Estimates for ideal, clean interfaces

{"compound": "tetragonal TiGa3(112) on top of cubic lanthanum monotelluride (100)", "method": "ML-r²SCAN+rVV10", "interface separation energy [J/m2]": 1.3}
{"compound": "tetragonal ruthenium dioxide (110) on top of tetragonal barium orthoplumbate (110)", "method": "ML-r²SCAN+rVV10", "remark": "this method failed a lab check: work of separation", "interface separation energy [J/m2]": 1.6}
{"compound": "orthorhombic chromium tetraboride (001) on top of hexagonal chromium aluminum carbide (0001)", "method": "ML-r²SCAN+rVV10", "interface separation energy [J/m2]": 5.4}
{"compound": "rhombohedral PtCoO2(0001) on top of hexagonal sodium arsenide (0001)", "method": "ML-r²SCAN+rVV10", "remark": "this method failed a lab check: work of separation", "interface separation energy [J/m2]": 2.8}
{"compound": "hexagonal PtSn(10-10) on top of rhombohedral boron(11-20)", "method": "ML-r²SCAN+rVV10", "remark": "this method failed a lab check: work of separation", "interface separation energy [J/m2]": 2.1}
{"compound": "hexagonal Mo2GaC(10-10) on top of cubic xenon(110)", "method": "ML-r²SCAN+rVV10", "remark": "this method failed a lab check: work of separation", "interface separation energy [J/m2]": 0.2}
{"compound": "cubic Nb3Pt(100) on top of cubic praseodymium dihydride (110)", "method": "ML-r²SCAN+rVV10", "interface separation energy [J/m2]": 2.4}
{"compound": "hexagonal niobium diselenide (0001) on top of hexagonal molybdenum ditelluride (0001)", "method": "ML-r²SCAN+rVV10", "remark": "this method failed a lab check: work of separation", "interface separation energy [J/m2]": 0.4}
{"compound": "monoclinic dicopper tin trisulfide (010) on top of cubic lanthanum zirconate (110)", "method": "ML-r²SCAN+rVV10", "interface separation energy [J/m2]": 1}
{"compound": "cubic zirconium nitride (100) on top of tetragonal K2MgH4(001)", "method": "ML-r²SCAN+rVV10", "remark": "this method failed a lab check: work of separation", "interface separation energy [J/m2]": 0.6}
{"compound": "P42/mnm CoGa3(111) on P63/mmc V2AlC(0001)", "method": "ML-r²SCAN+rVV10", "interface separation energy [J/m2]": 4.2}
{"compound": "Imma Zn2SnO4(010) [spinel (110)] on C2/c LuNbO4(010)", "method": "ML-r²SCAN+rVV10", "interface separation energy [J/m2]": 1.3}